Task: estimate the ML-r²SCAN result for Tc₂MnSi [Fm-3m, no. 225].
Answer: magnetization 0.000 T

Q: What does ML-r²SCAN give for BaSi6 [Cmcm]?
A: The elastic tensor component C12 is 42 GPa.

Q: What does ML-r²SCAN give for Mn₃Al₄Zn₃Se₁₂ [Cmm2, no. 35]?
A: The max. energy harvesting FoM is 0.14 GPa.

Task: estimate the ML-r²SCAN result for Ba₂LaCu₂InO₇ [P4/mmm, no. 123].
Answer: splitting between the top valence band and the next same-spin band 0.000 eV

Q: What does ML-r²SCAN shifted to the HSE06 gap give for KSr₃Bi₂F₁₃ [P4/mbm, no. 127]?
A: The refractive index n_c at 589 nm is 1.62.

Q: What does ML-r²SCAN give for CaHf₃Zn₄Rh₄ [Aea2, no. 41]?
A: The elastic tensor component C12 is 111 GPa.

Q: What does ML-r²SCAN+rVV10 shifted to the HSE06 gap give for Ho(OH)₂Br [P2₁/m, no. 11]?
A: The refractive index n (λ = 589 nm) is 1.91.

Q: What does ML-r²SCAN+U and HSE06 give for Co₃(TlO₃)₂ [Pnnm, no. 58]?
A: The absolute infrared intensity of the most intense band is 1419 km/mol.

Q: What does ML-r²SCAN give for CaMnCdP [P4/nmm]?
A: The Young's modulus E is 56 GPa.

Task: estimate the ML-r²SCAN result for SrAuIr [F-43m].
Answer: vibrational free energy at 298 K -64 meV/atom

Q: What does ML-r²SCAN give for VCr₅ [Cmmm, no. 65]?
A: The magnetization is 0.065 T.

Task: estimate the ML-r²SCAN+rVV10 result for Lu(OH)₂F [P2₁/m, no. 11].
Answer: average phonon wavenumber 777 cm-1